Properties predicted by machine learning for real and hypothetical materials.

formula	symmetry	case	functional	remark	result
a-Sb₁₇Se₇₀Te₁₃	-	-	ML-r2SCAN with HSE06's shift	a learned potential made the glass; this method failed a lab check	estimated Tauc gap 1.01 eV
Cs₂CuP	Cmcm, no. 63	-	ML-r2SCAN+rVV10	-	effective hole mass 1.66 m₀
Na₄WSe₄S	P2₁, no. 4	(201) face, from the bulk band edges	ML-HSE06	-	ionisation energy 5.27 eV
a-Ge₁₂S₇₃Sb₁₅	-	-	ML-r2SCAN+rVV10	a learned potential made the glass	ρ 3.04 g/cm³
Cu	Fm-3m	dilute Al solute	ML-r2SCAN	-	solution energy relative to the elemental solute -0.76 eV
Ba₄SrCa₃IrS₆O₅	P3, no. 143	-	ML-r2SCAN	-	estimated bandgap 0.57 eV
junction between AlAs₀.₆₈₇₅Sb₀.₃₁₂₅ and In₀.₈₇₅Ga₀.₁₂₅As₀.₁₈₇₅P₀.₈₁₂₅, (110) orientation, at the in-plane lattice constant of GaSb	-	-	ML-HSE06 with spin–orbit coupling	this method failed a lab check	Ev(AlAs₀.₆₈₇₅Sb₀.₃₁₂₅) - Ev(In₀.₈₇₅Ga₀.₁₂₅As₀.₁₈₇₅P₀.₈₁₂₅) 0.17 eV
Ti₄BBi₂	I4/mcm, no. 140	-	ML-r2SCAN	-	unscreened plasma frequency 1.95 eV